Output of a DFT surrogate for possibly hypothetical materials (not first-principles results):

Crystal, Symmetry, Method, Result
cubic SrBi₂S₄, "Fd3̄m, #227", ML-r²SCAN+rVV10, hole mass 2.0 m_e
monoclinic C₈H₆O₄, "P2₁/c, #14", ML-r²SCAN+rVV10, hole mass 5 m_e
cubic Fr₂TlKCl₆, "Fm3̄m, #225", ML-r²SCAN+rVV10, hole mass 3.1 m_e
BiTe2, Pa-3, ML-r²SCAN+rVV10, hole mass 0.5 m_e
trigonal BaZrP₂S₈, "P3̄, #147", ML-r2SCAN, hole mass 1.4 m_e
Ca2(CCs2)F2, P-3m1, ML-r2SCAN, hole mass 4 m_e
monoclinic C₁₁H₁₁O₃, "C2, #5", ML-r²SCAN+rVV10, hole mass 8 m_e
tetragonal Sc₅TlTe₈, "I4̄, #82", ML-r²SCAN+rVV10, hole mass 0.6 m_e
monoclinic Cr(NH₃)₄IBr₂, "C2/m, #12", ML-r²SCAN+U+rVV10, hole mass 5 m_e
TlLaTeS, Pnma, ML-r²SCAN+rVV10, hole mass 0.5 m_e
hexagonal CsGdTeS, "P6₃mc, #186", ML-r²SCAN+rVV10, hole mass 0.9 m_e
orthorhombic NiFe₂SnO₆, "Pnnm, #58", ML-r²SCAN+U, hole mass 3.2 m_e
monoclinic Na₆H₅F, "C2/m, #12", ML-r2SCAN, hole mass 2.7 m_e
orthorhombic CaSi₃C₇, "C222, #21", "ML-r²SCAN, averaged at 300 K, over all directions", mean hole mass 0.7 mₑ
monoclinic BaAuScS₃, "P2₁/m, #11", ML-r2SCAN, hole mass 0.7 m_e
MgMnV(BO3)2, P2/m, ML-r2SCAN, hole mass 14 m_e